ML-r²SCAN with HSE06 band edges predicts that the N_O defect in B3 O6 Y1 [No. 72] (at the chemical potential limit most favorable to the defect) (remark: further charges may be stable) has a defect formation energy ΔHD,q (q = +2, EF = EV) of 0.70 eV. ML-r²SCAN with HSE06 band edges predicts that Mg on Cd's site in Mg3CdS4 [P-43m] (in the growth that favours it most) (remark: further charges may be stable) has a defect formation energy ΔHD,q (q = +2, EF = EV) of 0.44 eV. ML-r²SCAN with HSE06 band edges gives the Ag_Zr defect in Mg4 N4 Zr1 [No. 2] (at the chemical potential limit most favorable to the defect) (remark: further charges may be stable) a defect formation energy ΔHD,q (q = +2, EF = EV) of 2.13 eV. ML-r²SCAN with HSE06 band edges predicts that the Ni_Zn defect in As4 Ni1 Te1 Zn2 [No. 82] (at the chemical potential limit most favorable to the defect) (remark: further charges may be stable) has a defect formation energy ΔHD,q (q = +2, EF = EV) of 0.96 eV. ML-r²SCAN with HSE06 band edges gives Tb on Ag's site in Ag2Al2Se3S [C2] (in the growth that favours it most) (remark: further charges may be stable) a defect formation energy ΔHD,q (q = +2, EF = EV) of -0.41 eV. ML-r²SCAN+rVV10 with HSE06 band edges gives vanadium replacing aluminum in Al2 Te3 [No. 12] (at the chemical potential limit most favorable to the defect) (remark: further charges may be stable) a defect formation energy ΔHD,q (q = +2, EF = EV) of 1.29 eV. ML-r²SCAN with HSE06 band edges gives Cr on Ga's site in TlGaP2 [P-4m2] (in the growth that favours it most) (remark: further charges may be stable) a defect formation energy ΔHD,q (q = +2, EF = EV) of 1.53 eV. ML-r²SCAN with HSE06 band edges gives the V_Cd defect in Cd1 Mg3 O4 [No. 8] (at the chemical potential limit most favorable to the defect) (remark: further charges may be stable) a defect formation energy ΔHD,q (q = +2, EF = EV) of 3.36 eV.